Machine-learning estimates, not calculations

| formula | theory | remark | work of separation [J m⁻²] |
|---|---|---|---|
| HfB12 (110) (Fm-3m) on a C (100) (Fd-3m) substrate | ML-estimated r2SCAN+rVV10 | this method failed a lab check: work of separation | 6.05 |
| Pm-3m CoAl(110) on Pm-3m Rb3AuO(110) | ML-estimated r2SCAN+rVV10 | this method failed a lab check: work of separation | 0.42 |
| R-3m Ba3P2O8(0001) on C2/m Zn2V2O7(110) | ML-estimated r2SCAN+rVV10 | - | 0.39 |
| Pm-3m FeRh(111) on Fd-3m YNi2(100) | ML-estimated r2SCAN+rVV10 | - | 3.84 |